# Neural-network predictions for known or invented materials

Within ML-r2SCAN+rVV10 with HSE06 band edges, Fm-3m BaS(100) on P-3m1 La2O3(01-11), fit 2 is found to have a VBO (film − the substrate) of 0.9 eV.
Within ML-r2SCAN meta-GGA, tetragonal Na5Dy4Si4O16Cl (I-4) (300 K) is found to have a lattice contribution to thermal conductivity in the isotopically pure limit of 1.6 W/m·K.
Within ML-r2SCAN with HSE06 band edges, Sc on Lu's site in Lu2Si2O7 (C2/m) (remark: further charges may be stable) is found to have an acceptor ionization energy (-1/0) of 6.3 eV.
Within ML-r2SCAN meta-GGA, monoclinic RbNdW2O8 (C2/m) is found to have a static dielectric constant κ of 12.
monoclinic strontium orthotellurate (P21/c) was studied in ML-r2SCAN meta-GGA, where its bulk modulus equals 111 GPa.
tetragonal GaTiN (P4/mmm) was studied in ML-r2SCAN meta-GGA, where its E_form equals -1.1 eV per atom.
Within ML-r2SCAN+rVV10 with HSE06 band edges, CuZn(110) on C(110) (diamond structure) is found to have a Schottky barrier to the conduction band of 4.2 eV.
A neutral vacant tellurium site in orthorhombic Mg2InAsTe2 (Cmc21) (under tellurium-rich conditions) was studied in ML-r2SCAN meta-GGA, where its ΔEf equals 2.9 eV.
orthorhombic ZrHfSi2 (Pmn21) was studied in ML-r2SCAN meta-GGA, where its modulus of rigidity equals 100 GPa.
Within ML-r2SCAN+rVV10, amorphous Mg-Al-Hf-O-N (cation ratio Mg:Al:Hf = 50:38:12, N/(N+O) = 0.5) (remark: a learned potential made the glass) is found to have an E of 152 GPa.
Within ML-r2SCAN+U, monoclinic Mn4O(PO4)2 (P21/c) is found to have a predicted energy band gap of 3.0 eV.
Within ML-r2SCAN+rVV10, amorphous CaHfOx (Ca:Hf = 66:34) (remark: a learned potential made the glass) is found to have a mass density of 5.3 g/cm^3.
Within ML-r2SCAN meta-GGA, amorphous SiO2/HfO2 with an oxide layer of 75% Ca and 25% Pb (remark: a learned potential made the glass; this method failed a lab check; the HfO2 is largely crystalline) is found to have a Vth shift of -0.91 V.
amorphous Hf70Ta23Zr7 oxide was studied in ML-r2SCAN+rVV10 (remark: a learned potential made the glass), where its formation energy E_f equals -3.6 eV per atom.
trigonal YSc2Al9(0001) surface (P-3m1) was studied in ML-r2SCAN meta-GGA, where its work function equals 4.0 eV.
Within ML-r2SCAN meta-GGA, Zn on InP(110) is found to have a specific interfacial energy of 0.6 J m⁻².
monoclinic Na4MgGe2Se6 (C2) was studied in ML-r2SCAN meta-GGA, where its Tr(κL)/3 of the isotopically pure material at 300 K (BTE, r2SCAN functional) equals 1.0 W/m·K.
Mg on Ir's site in Mg8Ir9Pt3O32 (P63mc) (in the growth that favours it most) was studied in ML-r2SCAN with HSE06 band edges (remark: further charges may be stable), where its formation energy for EF in the middle of the band gap equals 0.8 eV.
Within ML-r2SCAN+rVV10, bilayer PbCPH3O3 (remark: this method failed a lab check) is found to have a separation work of 0.24 J m⁻².
Within ML-r2SCAN meta-GGA, the (211) surface of HfO2 (Fm-3m) (from the bulk band edges) is found to have a valence band maximum below the vacuum level of 6.7 eV.
Within ML-r2SCAN meta-GGA, amorphous SiO2/HfO2 with an oxide layer of 75% Nb and 25% P (remark: a learned potential made the glass; this method failed a lab check; the HfO2 is largely crystalline) is found to have a Vth shift of -0.33 V.
a SrTi0.25Ge0.75O3/KTaO3 heterostructure, pseudomorphic on SrTiO3(001) was studied in an ML model of a dielectric-dependent hybrid + SOC (remark: this method failed a lab check), where its CBO (second layer − the first layer) equals -0.6 eV.
trigonal TlTh2S3 (P-3m1) was studied in ML-r2SCAN meta-GGA, where its bulk modulus equals 55 GPa.
Within ML-r2SCAN meta-GGA, ZnO(000-1) with a LaH2 overlayer is found to have a specific interfacial energy of -4.6 J m⁻².